Machine-learning estimates, not calculations

| compound | symmetry | case | functional | remark | result |
|---|---|---|---|---|---|
| monoclinic HfO2 | P21/c | N at an interstitial site in the first coordination shell of an extra F atom between lattice sites | surrogate HSE06 | shallow levels aren't counted | +3/+2 level, VBM-referenced 0.38 eV |
| 4H-SiC | P63mc | Be-on-C substitution and Te substituting for C side by side | ML-predicted HSE06 | shallow levels aren't counted | thermodynamic 0/-2 level above the valence band 3.05 eV |
| α-quartz SiO2 | P3221 | Cu_Si-F_O pair | ML-predicted HSE06 | shallow levels aren't counted | E(+1/0) − E_VBM 0.6 eV |
| baddeleyite (ZrO2) | - | C-on-O substitution next to interstitial Fe | estimated HSE06 | shallow levels aren't counted | +5/+4 charge-state transition energy above the VBM 2.27 eV |
| θ-Al2O3 | - | substitutional Sr on the Al site paired with F at a site normally held by O at nearest-neighbour distance | ML-estimated HSE06 | shallow levels aren't counted | +1/0 level relative to the VBM 0.64 eV |